{"formula": "junction between GaSb0.625As0.375 and CdTe0.125S0.875, pseudomorphic on InAs(001)", "xc": "ML-HSE06 with spin–orbit coupling", "remark": "this method failed a lab check", "CBO (second layer − the first layer) [eV]": -0.19}
{"formula": "orthorhombic ZnGeO2(120) surface", "sg": "Pnnm, No. 58", "xc": "ML-DFT-r2SCAN", "surface energy σ [J m-2]": 0.35}
{"formula": "hexagonal La6IrTe2", "sg": "P-62m, No. 189", "case": "neutral V(Ir) center, in the iridium-rich limit", "xc": "ML-r2SCAN+rVV10", "E_f [eV]": 2.58}
{"formula": "AgGaCd2", "sg": "Fm-3m", "xc": "ML-DFT-r2SCAN", "Drude plasma frequency [eV]": 8.44}